Estimates, from a fitted model

For each compound: ML-estimated static relative permittivity; ML-estimated Hill shear modulus [gigapascals]; ML-estimated elastic modulus [gigapascals]; ML-estimated thermal expansion coefficient [10⁻⁶/K]; ML-estimated total thermal conductivity [W/(cm K)]
BaTa1.2Nb0.8Bi2O9: 310 68 164 8.6 0.0134
CsHgP3O9: 7.3 21 54 13.1 0.0136
SrCdSi3As2O13: 7.8 47 119 5.7 0.0225
YSTaO6: 15 40 104 9.5 0.0246
Sr3YbTa3O12: 28 74 193 7.8 0.0198
Ba3Sr2Sb4O15: 17 66 169 10.9 0.0179
Sr4MnPClO8: 10 39 97 13.0 0.0151
Lu2SnPtO6: 16 74 192 7.8 0.0307
Ba1.9Sr0.1DyCe0.018NbO6.04: 41 79 200 7.7 0.0254
MnFeS3: 15 34 85 13.0 0.0297
Zr2BaCaO6: 46 90 225 8.1 0.0335
NaNb3Ni4O12: 18 70 185 10.2 0.0299
Zr3RuO8: 25 80 218 6.8 0.0416
Zr3H2O7: 19 69 181 8.8 0.0383
ZrErTaO6: 24 90 216 7.0 0.0263
BaCl10Fe3I: 6.9 8 21.7 21.5 0.0100
Rb2WSe4 (Fd-3m): 7.5 5.8 14.7 32.4 0.0083
Al0.13Sc0.87N: 44 160 377 9.1 0.078
SbY3(BS3)4: 14 24 61 11.5 0.0138
Cd6GaP5: 18 27 72 12.1 0.0262
InSb2H5O7 (P63mc): 11 18 45.5 18.6 0.0124
Ta0.39Nb0.61AgO3: 390 67 171 8.8 0.0177
PrFeMoO6: 21 42 112 7.8 0.0256
Sr3CaTa2O9: 26 73 181 9.3 0.0233